Output of a DFT surrogate (not simulated directly):

| Formula | Space group | Functional | Remark | Result |
|---|---|---|---|---|
| GaYN2 | P3m1 | ML-r²SCAN | - | modulus of rigidity 79 GPa |
| RuO2(101) [P42/mnm]/ScNi2(111) [Fd-3m] interface | - | ML-r2SCAN+rVV10 | this method failed a lab check | work per unit area to separate the interface into two free surfaces 5.13 J/m^2 |